Machine-learning estimates, not calculations

ML-estimated HSE06 run on diamond cubic Si, Ni_i interstitial beside an I atom occupying a Si site finished: binding energy associated with I_Si(+1) + Ni_i(0) → I_Si–Ni_i(+1) = 0.16 eV
surrogate HSE06 run on antiferrodistortive SrTiO3, Sn on Ti's site next to interstitial O finished: neutral-state association energy = -0.16 eV
surrogate HSE06 run on monoclinic ZrO2, 1NN complex of In substituting for Zr with a single K interstitial finished: binding energy (positive if they attract) (In_Zr(-1) + K_i(-1) → In_Zr–K_i(-2)) = 0.43 eV
ML-estimated HSE06 run on zinc-blende SiGe in F-43m, B on Si's site next to F on Ge's site, an ordered alloy finished: charge-neutral pair binding energy = 1.62 eV
ML-predicted HSE06 run on diamond-cubic Ge, In on Ge's site next to interstitial Ni finished: neutral complex dissociation energy = 0.39 eV
ML-predicted HSE06 run on Cu2O in Pn-3m, 1NN complex of substitutional Zn on the Cu site with a single Ga atom replacing Cu finished: pair binding energy (Ga_Cu(0) + Zn_Cu(0) → Ga_Cu–Zn_Cu(0)) = 0.17 eV
ML-estimated HSE06 run on rutile SnO2 in P42/mnm, N_O substitutional defect immediately neighbouring an extra Cr atom between lattice sites finished: binding energy (positive if they attract) (between neutral defects) = 1.45 eV
surrogate HSE06 run on beta-Ga2O3 in C2/m, vacant O site adjacent to an interstitial Ga atom finished: binding energy in the neutral charge state = 1.12 eV
estimated HSE06 run on alpha-Al2O3, Br substituting for O with Co at an interstitial site as its nearest neighbour finished: binding energy of the pair in charge state +3 = -0.7 eV
estimated HSE06 run on HfZrO4 in Pc, substitutional Re on the Zr site immediately neighbouring the Ga-on-Zr substitution, an ordered alloy finished: neutral binding energy = 3.03 eV
ML-estimated HSE06 run on zircon-type HfSiO4, substitutional Se on the O sublattice next to the O vacancy finished: binding energy (positive if they attract) (Se_O(+2) + v_O(+2) → Se_O–v_O(+4)) = -0.29 eV
ML-estimated HSE06 run on 4H-SiC, first-neighbour pair formed by substitutional O on the C site and Ga at a site normally held by C finished: association energy for Ga_C(-1) + O_C(+2) → Ga_C–O_C(+1) = 1.47 eV
ML-estimated HSE06 run on monoclinic HfO2 in P21/c, Nb occupying one Hf site as a nearest neighbour of W on the Hf sublattice finished: pair binding energy at total charge +3 = -0.23 eV
ML-predicted HSE06 run on wurtzite GaN, C on N's site next to Lu on Ga's site finished: binding energy (positive if they attract) (Fermi level at the conduction band's bottom) = -0.42 eV
ML-predicted HSE06 run on rock-salt MgO, 1NN complex of the Ti-on-Mg substitution with one K atom in an interstitial position finished: binding energy for E_F pinned at mid-gap = -0.3 eV
ML-HSE06 run on cubic GaAs, C substituting for As and the Cl interstitial on neighbouring sites finished: equilibrium binding energy at mid-gap = 0.9 eV
estimated HSE06 run on 2H-WSe2, Ca on W's site next to Cu on W's site finished: charge-neutral pair binding energy = 1.31 eV
ML-predicted HSE06 run on zinc-blende InP, Ba_In-P_In pair finished: fixed-charge binding energy (q = +1) = 1.13 eV
ML-HSE06 run on diamond, interstitial Cu next to interstitial H finished: binding energy for Cu_i(0) + H_i(-1) → Cu_i–H_i(-1) = 1.16 eV
estimated HSE06 run on wurtzite AlN, first-neighbour pair formed by the N_i defect and Be occupying one Al site finished: neutral binding energy = 2.89 eV
surrogate HSE06 run on wurtzite BeO in P63mc, C at a site normally held by Be next to F substituting for O finished: binding energy with pair and constituents neutral = 2.9 eV
ML-predicted HSE06 run on fluorite CaF2, zinc replacing a calcium atom next to a fluorine interstitial finished: binding energy (positive if they attract) (Zn_Ca(0) + F_i(0) → Zn_Ca–F_i(0)) = 0.51 eV
ML-estimated HSE06 run on α-quartz SiO2 in P3221, Sn_Si-K_i pair finished: binding energy of the complex formed via Sn_Si(0) + K_i(+1) → Sn_Si–K_i(+1) = 0.22 eV
ML-HSE06 run on orthorhombic Si2N2O, C_N-Nb_Si pair finished: energy gain upon C_N(0) + Nb_Si(+1) → C_N–Nb_Si(+1) = -0.11 eV
estimated HSE06 run on β-Si3N4, As on Si's site next to interstitial H finished: association energy for As_Si(+1) + H_i(-1) → As_Si–H_i(0) = 1.71 eV
ML-predicted HSE06 run on ceria (CeO2), extra, interstitial nickel atom beside an extra, interstitial lithium atom finished: binding energy for Li_i(+1) + Ni_i(+4) → Li_i–Ni_i(+5) = -0.21 eV
ML-estimated HSE06 run on quartz-type GeO2, Mg on Ge's site next to Si on Ge's site finished: complex binding energy, Mg_Ge(+2) + Si_Ge(0) → Mg_Ge–Si_Ge(+2) = 0.47 eV
surrogate HSE06 run on rhombohedral LaAlO3 in R-3c, substitutional yttrium on the lanthanum sublattice beside iodine in place of one oxygen atom finished: binding energy (positive if they attract) (I_O(+1) + Y_La(0) → I_O–Y_La(+1)) = 0.3 eV
ML-HSE06 run on wurtzite ZnO in P63mc, S_O substitutional defect paired with a single As atom replacing O at nearest-neighbour distance finished: binding energy of the pair in charge state -1 = 0.05 eV
ML-predicted HSE06 run on bixbyite Y2O3, Se_O-Zn_Y pair finished: binding energy for all-neutral constituents = 2.03 eV
ML-estimated HSE06 run on zinc-blende ZnTe, F_Te-W_Zn pair finished: energy lowering upon pairing, F_Te(+1) + W_Zn(+1) → F_Te–W_Zn(+2) = 0.13 eV